Estimated by a model fitted to DFT

Q: What does ML-HSE06 give for the nearest-neighbour pair of one La atom in place of a host Hf atom and In occupying one Si site in hafnon, HfSiO4 (remark: shallow levels aren't counted)?
A: The -1/-2 charge-state transition energy above the VBM is 1.27 eV.

Task: estimate the ML-HSE06 result for zirconium in place of one silicon atom next to interstitial copper in silicon (remark: shallow levels aren't counted).
Answer: transition level above valence band (+1/0) 1.03 eV